# A fitted model's guesses for known or invented materials (not simulated directly)

Sc4Mn2Ni3Rh10Au (space group P4/mmm, no. 123) by ML-r2SCAN => R at the reflectance dip 53 %
Hf6Sn2Al (space group P-62m) by ML-r2SCAN => R at the reflectance dip 40 %
IGa2 (space group P6/mmm) by ML-r2SCAN => R at the reflectance dip 44 %
CdHg4Sn4 (space group I4/mmm) by ML-r2SCAN => R at the reflectance dip 78 %
BaLaRh6 (space group I4/mmm, no. 139) by ML-r2SCAN => R at the reflectance dip 53 %
LiLaAl2Si2 (space group P4/nmm, no. 129) by ML-r2SCAN => R at the reflectance dip 48 %
Mg5Zn3Ga3Pd2 (space group C2/m) by ML-r2SCAN => R at the reflectance dip 66 %
Ba6Sr2Zn5Si5Pd2 (space group Cmm2, no. 35) by ML-r2SCAN => R at the reflectance dip 39 %
BaMn3Ni8Sb8 (space group P42/nmc) by ML-r2SCAN => R at the reflectance dip 40 %
BaTe2PAu (space group P3m1, no. 156) by ML-r2SCAN => R at the reflectance dip 29 %
Ta2PtSe2S4 (space group C2/m, no. 12) by ML-r2SCAN+rVV10 => R at the reflectance dip 29 %
Zr3Ge3Bi2PRh5 (space group P-4m2) by ML-r2SCAN => R at the reflectance dip 48 %
CaSc5Au6 (space group P-3m1, no. 164) by ML-r2SCAN => R at the reflectance dip 28 %
SrAgSn4 (space group F-43m, no. 216) by ML-r2SCAN => R at the reflectance dip 62 %
Sr2Ni4AsN3 (space group P-4m2, no. 115) by ML-r2SCAN => R at the reflectance dip 25 %
TiV4Mo3 (space group P4/mmm, no. 123) by ML-r2SCAN => R at the reflectance dip 55 %
Nb3V7Fe4Ir3 (space group I-4m2, no. 119) by ML-r2SCAN => R at the reflectance dip 57 %
NbZn4Ge3 (space group P4/mmm, no. 123) by ML-r2SCAN => R at the reflectance dip 55 %
AuIn2TeP (space group I4/mmm, no. 139) by ML-r2SCAN => R at the reflectance dip 45 %
La2TeI2 (space group R-3m) by ML-r2SCAN+rVV10 => R at the reflectance dip 13 %
Ta15Nb6W3C8N4 (space group P321) by ML-r2SCAN => R at the reflectance dip 50 %
Hf2Rh3Ge (space group Cmmm, no. 65) by ML-r2SCAN => R at the reflectance dip 43 %
Zn2Ti5Rh3 (space group Pbam, no. 55) by ML-r2SCAN => R at the reflectance dip 47 %
Y16HgSi31 (space group Fmm2) by ML-r2SCAN => R at the reflectance dip 50 %